Within ML-r²SCAN, F7RaZn2 in No. 225 is found to have a cohesive energy of 3.78 eV/atom.

Sr3Au8Bi3 in I4mm was studied in ML-r2SCAN+rVV10, where its cohesive energy equals 3.60 eV/atom.

AgTiS4 in P21/c was studied in ML-r²SCAN, where its cohesive energy equals 3.96 eV/atom.

Li4Pt3Si in No. 155 was studied in ML-r²SCAN, where its cohesive energy equals 4.21 eV/atom.

Within ML-r²SCAN, Pd5HgAs in P4/mmm is found to have a cohesive energy of 3.74 eV/atom.

Within ML-r²SCAN, GeMoTi in No. 59 is found to have a cohesive energy of 5.15 eV/atom.

CaIn2Li2Sc in No. 6 was studied in ML-r²SCAN, where its cohesive energy equals 2.72 eV/atom.

SbSc2Sn in No. 225 was studied in ML-r2SCAN+rVV10, where its cohesive energy equals 4.41 eV/atom.

Au3Ti4Zn in No. 99 was studied in ML-r²SCAN, where its cohesive energy equals 4.21 eV/atom.

Within ML-r2SCAN+rVV10, BaY3Al2Ni2Ru2 in P-3m1 is found to have a cohesive energy of 4.95 eV/atom.

BGaO5Zr in No. 14 was studied in ML-r²SCAN, where its cohesive energy equals 6.45 eV/atom.

Al8RhZn2 in No. 12 was studied in ML-r²SCAN, where its cohesive energy equals 3.53 eV/atom.